# Approximate values from a learned model for materials that may not exist (not simulated directly)

[ML-r²SCAN+D4] Bi3S6Sm (space group Cm) (remark: 4f levels left out): estimated bandgap energy = 1.6 eV
[ML-r²SCAN] AlSr (space group Pm-3m): K0 = 32 GPa
[ML-r²SCAN] TcBTeO8 (space group C2221), at 300 K: κ_lat without phonon-isotope scattering = 4 W/(m K)
[ML-r²SCAN] Al9Au2Co3 (space group Cmcm), pair of Al_Co and Co_Al antisite defects, charge: 0: formation energy of a pair of neighbouring anti-site defects = 1.6 eV
[ML-r²SCAN+rVV10] BiCuS2 (space group P21/c), (100) slab: surface energy per unit area = 0.4 J m⁻²
[ML-r²SCAN] As2Mg2O8Sr (space group R-3): valence-band hole effective mass = 4 m_e
[an ML model of the study of a defect (r²SCAN+rVV10, against HSE06's band edges)] AgCd2GaTe4 (space group I-42m), interstitial Cl atom (Cl_i) (remark: further charges may be stable): ΔHf of the defect at EF = E_VBM + Eg/2 in its most favorable growth limit = 1.9 eV
[ML-r²SCAN] Al4SeTe5 (space group Pmmn), (111) surface: surface energy per unit area = 0.3 J m⁻²